Predictions of a model fitted to DFT for real and hypothetical materials (not simulated directly)

With ML-r2SCAN with HSE06 band edges, we obtain for C_i in H6C9N5 (#44) (at the defect's most favorable μ limit) (remark: further charges may be stable) an energy of defect formation with the Fermi level at the gap centre of 2.86 eV.
With ML-r2SCAN with HSE06 band edges, we obtain for Ca_Dy in Sr2DyNbO6 (#14) (at the defect's most favorable μ limit) (remark: further charges may be stable) an energy of defect formation with the Fermi level at the gap centre of -0.16 eV.
Calculations on N_O in α-aluminum arsenate (at the defect's most favorable μ limit) with ML-r2SCAN with HSE06 band edges (remark: further charges may be stable) yield an energy of defect formation with the Fermi level at the gap centre of 4.38 eV.
Calculations on Sn on In's site in AgNaInNpTe4 (I-4) (in the growth that favours it most) with ML-r2SCAN+rVV10 with HSE06 band edges (remark: further charges may be stable) yield an energy of defect formation with the Fermi level at the gap centre of 0.55 eV.
Calculations on interstitial P in Cu2Al2TeS3 (C2) with an ML model of the study of a defect (r2SCAN, against HSE06's band edges) (remark: further charges may be stable) yield a defect formation energy for a midgap Fermi level, minimized over the allowed atomic chemical potentials of 2.89 eV.
With an ML model of the study of a defect (r2SCAN, against HSE06's band edges), we obtain for B_Al in CaAl2C2 (#164) (remark: further charges may be stable) a defect formation energy for a midgap Fermi level, minimized over the allowed atomic chemical potentials of 1.87 eV.
With ML-r2SCAN+rVV10 with HSE06 band edges, we obtain for Os_Ga in ordered AgGa0.5Al0.5Te2 (#82) (at the defect's most favorable μ limit) (remark: further charges may be stable) an energy of defect formation with the Fermi level at the gap centre of 2.24 eV.
Calculations on Sr on Er's site in Er2SrSe4 (Fd-3m) (in the growth that favours it most) with ML-r2SCAN+rVV10 with HSE06 band edges (remark: further charges may be stable) yield an energy of defect formation with the Fermi level at the gap centre of 0.40 eV.